Calculated results with some random noise added

Task: estimate the approximate DFT (r2SCAN) result for germanium hopping between interstitial positions in β-Ga2O3 (q=+2).
Answer: migration energy (E_m) parallel to [0 1 0] 0.56 eV

Q: What does approximate hybrid DFT (HSE06) give for Zr on La's site next to interstitial O in hexagonal La2O3 [P-3m1] (remark: the host may rearrange around Zr_La–O_i(-3))?
A: The E_b for E_F at the CBM (> 0 is attractive) is 0.06 eV.

Task: estimate the approximate hybrid DFT (HSE06) result for B on Si's site next to Mg on Si's site in 4H-SiC [P63mc] (remark: B_Si–Mg_Si can rearrange into a lower defect).
Answer: (0/-1) charge transition level below the CBM 2.28 eV

Task: estimate the approximate hybrid DFT (HSE06) result for a pair made of aluminum at a substitutional site and an interstitial hydrogen atom in diamond (C).
Answer: (0/-1) charge transition level above the VBM 4.47 eV

Task: estimate the approximate hybrid DFT (HSE06) result for a pair made of a vacancy on the oxygen sublattice and a vacancy on the titanium sublattice in rutile TiO2 (remark: sensitive to the host's soft mode; the host may rearrange around v_O–v_Ti(0); the host may rearrange around v_Ti(0)).
Answer: E_b for neutral pair from neutral constituents (> 0 is attractive) 4.51 eV

Q: What does approximate hybrid DFT (HSE06) give for a pair made of substitutional lanthanum on the zirconium site and substitutional tungsten on the hafnium site in HfZrO4 [Pc] (atomically ordered alloy) (remark: some electrons of La_Zr–W_Hf(-4) may be the host's own; some electrons of La_Zr–W_Hf(-5) may be the host's own; La_Zr–W_Hf(-5) may not be converged)?
A: The (-4/-5) charge transition level above the VBM is 5.19 eV.

Q: What does approximate hybrid DFT (HSE06) give for antimony hopping between interstitial positions in bixbyite In2O3 (q=+5) (remark: In r2SCAN a form with the displaced host atom further from the guest, or the host further rearranged, lies up to 1.4 eV below the lowest compact form)?
A: The three-dimensional migration energy is 1.54 eV.

Q: What does approximate hybrid DFT (HSE06) give for a pair made of substitutional hafnium on the aluminum site and a vacancy on the aluminum sublattice in α-Al2O3 [R-3c] (remark: some electrons of Hf_Al(-2) may be the host's own; v_Al can rearrange into a lower defect)?
A: The E_b for E_F at the CBM (> 0 is attractive) is -0.16 eV.

Task: estimate the approximate hybrid DFT (HSE06) result for a pair made of substitutional magnesium on the zirconium site and substitutional strontium on the zirconium site in monoclinic ZrO2 [P21/c] (remark: the host may rearrange around Mg_Zr–Sr_Zr(0); the host may rearrange around Sr_Zr(0)).
Answer: E_b for neutral pair from neutral constituents (> 0 is attractive) 1.16 eV

Q: What does approximate hybrid DFT (HSE06) give for a pair made of substitutional yttrium on the calcium site and a native fluorine interstitial in fluorite CaF2 (remark: the host may rearrange around Y_Ca–F_i(-2); the host may rearrange around Y_Ca(-1))?
A: The E_b for (Y_{Ca}–F_{i})[-2] formed from Y_{Ca}[-1] + F_{i}[-1] (> 0 is attractive) is -0.38 eV.

Task: estimate the approximate hybrid DFT (HSE06) result for Ca on Ga's site next to a vacancy of N in wurtzite GaN [P63mc].
Answer: E_b for (Ca_{Ga}–V_{N})[+1] formed from Ca_{Ga}[0] + V_{N}[+1] (> 0 is attractive) 1.73 eV

Task: estimate the approximate hybrid DFT (HSE06) result for P on Te's site next to a vacancy of Zn in ZnTe [F-43m] (remark: P_Te–v_Zn can rearrange into a lower defect).
Answer: E_b for neutral pair from neutral constituents (> 0 is attractive) -0.15 eV

Task: estimate the approximate hybrid DFT (HSE06) result for a pair made of substitutional nitrogen on the oxygen site and an interstitial hydrogen atom in HfO2 [Pca21].
Answer: E_b for (N_{O}–H_{i})[-2] formed from N_{O}[-1] + H_{i}[-1] (> 0 is attractive) 0.47 eV

Task: estimate the approximate DFT (r2SCAN) result for Cu migration by the vacancy mechanism in Al [Fm-3m] (fcc, on Al's site, paired with a vacancy of Al).
Answer: three-dimensional migration energy 0.8 eV

Task: estimate the approximate hybrid DFT (HSE06) result for oxygen hopping between interstitial positions in GaAs (q=0).
Answer: three-dimensional migration energy 1.77 eV

Q: What does approximate hybrid DFT (HSE06) give for Mg on Al's site next to Si on Al's site in rhombohedral LaAlO3 [R-3c]?
A: The (+2/+1) charge transition level above the VBM is 0.12 eV.